# Estimates from a network trained on simulations for materials that may not exist

1. P-3m1 TiSe<sub>2</sub>(0001) deposited on Fm-3m YSb(100): ML-r2SCAN+rVV10 (remark: this method failed a lab check) work of separation 0.60 J/m²